formula, space group, system, theory, remark, E_form (E_F at midgap) [eV]
cadmium sulfide, P63mc, "Li dopant on a Cd site, growth conditions most conducive to defect formation", ML-r2SCAN+rVV10 with HSE06 band edges, further charges may be stable, 0.38
BaY4Si5O17, P21/m, "H interstitial defect, growth conditions most conducive to defect formation", ML-r2SCAN with HSE06 band edges, further charges may be stable, 1.16